KCaP2O7 (P21/c) / ML-r2SCAN+U shifted to the HSE06 gap / predicted onset above band gap: 0.047 eV
LaTi₂CrCdFeO₁₀ (P1) / ML-r2SCAN+U and HSE06 / largest longitudinal g: 28 mV m/N
Hf₄NbGa₅ (P4/mmm) / ML-DFT (r2SCAN) / interband ε2 (3 eV): 16.3
Y4ZrIr5 (P4/mmm) / ML-DFT (r2SCAN) / Young's modulus: 133 GPa
Ba₂La₆Sc₃Ag₉Pd₃ (Cm) / ML-DFT (r2SCAN) / reflectance (650 nm): 57.5 %
TiBeNb₃Si₃ (P4/mmm) / ML-DFT (PBEsol) / net magnetic moment: 0.000 μB/atom
HfZr3ScN4 (Cm) / ML-DFT (r2SCAN) / permittivity at 633 nm (ε2): 15.1
Zn₃Re₃HgPt₉ (P6₃/mmc) / ML-r2SCAN+rVV10 / cohesive energy: 5.43 eV/atom
CaTiTeO₆ (P312) / ML-r2SCAN + spin-orbit coupling / r2SCAN gap with the coupling: 3.06 eV
Mn₃FeCo₂ (P4/mmm) / ML-DFT (r2SCAN) / density: 7.83 g/cm³
Sr₂PbRuO₆ (P4/mmm) / ML-DFT (r2SCAN) / reflectance (650 nm): 20.6 %
KOs(SO4)2 (P-1) / ML-DFT (r2SCAN) / distance to the next conduction band of its spin: 1.14 eV